Machine-learning estimates, not calculations

Pm-3n Mo3Ga(111) on P63/mmc Ru(0001) | estimated r2SCAN+rVV10 | work of separation 5.2 J m⁻²